Compound & Method & Remark & Reversible work per unit area to separate the interface into two free surfaces [J/m²] \\
\hline
CaTiO$_{3}$(001) (orthorhombic perovskite structure)/NiAl(110) interface & ML-r2SCAN+rVV10 & this method failed a lab check & 1.16 \\
Pt3Sn(111) on NbC(110) (rock salt structure) & ML-r2SCAN+rVV10 & this method failed a lab check & 3.61 \\
LaAlO$_{3}$(11$\bar{2}$0) (rhombohedral perovskite structure)/Ca(001) interface & ML-r2SCAN+rVV10 & this method failed a lab check & 1.19 \\
Pd(111) on Sc-ended ScB2(0001) (aluminium diboride structure) & ML-r2SCAN+rVV10 & this method failed a lab check & 5.01 \\